Approximate values: calculated results with some random noise added.

According to approximate DFT (r2SCAN), the partition energy ΔE_part (in Ge relative to in Si) for the Cl interstitial at the interface between Ge and the Si(110) substrate (1.59×10¹⁴ per cm²) (remark: another sort of site lies lower) equals about -0.23 eV.
Checked the approximate PBE0 E_b for (Ta_Sn-Zn_Sn)^{0} formed from Ta_Sn^{+1} + Zn_Sn^{-1} (energy cost of separating the pair) for the Zn_Sn-Ta_Sn complex in rutile tin(IV) oxide (P42/mnm) and got about 0.90 eV.
Approximate DFT (r2SCAN) puts the upper-bound estimate of the three-dimensional migration energy barrier for Mn interstitial migration in 4H-carborundum (P63mc, q=+1) (remark: The lowest form's or the saddle's largest moves, in the smaller cell and then in HSE06, add up to over 0.8 Å, so HSE06's value is less sure; At the highest saddle the closed shell isn't the lowest electronic state; If the spin changes on the way, to 2 unpaired electrons, the barrier in r2SCAN in the smaller cell could be as low as 3.01 eV; If the spin changes on the way, to 4 unpaired electrons, the barrier in r2SCAN could be as low as 2.41 eV; If the spin changes on the way, to 4 unpaired electrons, the barrier in HSE06 could be as low as 2.28 eV) at about 4.18 eV.
For the conduction band offset ΔE_c (positive if lower in Si0.34375Ge0.65625) for a Si1−xGex (x = 0.65625)/Si1−xGex (x = 0.25) heterostructure, (110) orientation, at the in-plane lattice constant of Si0.53125Ge0.46875, the approximate HSE06 + spin-orbit coupling value is -0.2 eV.
Approximate r2SCAN+rVV10 with HSE06 band edges valence band offset ΔE_v (positive if lower in Sb2S3) for strontium bismuth tantalate (100) [Cmc21] grown on antimony trisulfide (100) [Pnma]: -1.5 eV.
According to approximate r2SCAN+rVV10 with HSE06 band edges, the conduction band offset ΔE_c (positive if lower in Mo0.75W0.25S2) for a gallium(II) sulfide/MoxW1−xS2 (x = 0.75) heterobilayer equals about 0.4 eV.
If you need the segregation free energy at grain boundaries (ΔF_seg) for sulfur in hexagonal close-packed cobalt at 700 K, approximate DFT (r2SCAN) gives -0.22 eV.
Based on approximate hybrid DFT (HSE06), the (0/+1) thermodynamic transition level above the valence band edge for F on O's site next to Y on Zr's site in ZrSiO4 (I41/amd) is estimated at -0.33 eV.
Note on O in place of N at the interface of AlN on GaN(0001) (2.85×10¹⁴ per cm²): E_seg (relative to bulk GaN) with approximate hybrid DFT (HSE06) is about 0.1 eV.
Next is substitutional Al on Ge or Si sites at the Ge/Si0.25Ge0.75(001) interface (0.79×10¹⁴ per cm²) (remark: the alloy is an ordered stand-in), where approximate DFT (r2SCAN) puts the interface segregation energy E_seg with respect to bulk Ge at 0.04 eV.
Based on approximate DFT (r2SCAN), the E_m in the (0 0 1) plane for Co interstitial migration in hexagonal boron nitride (P63/mmc, q=+1, unpaired electrons: 2) is estimated at 0.4 eV.
The entry for the Ti_Hf-La_Hf complex in zircon-type hafnium(IV) silicate records the approximate hybrid DFT (HSE06) E_b for neutral defects (energy cost of separating the pair) as about 0.6 eV.
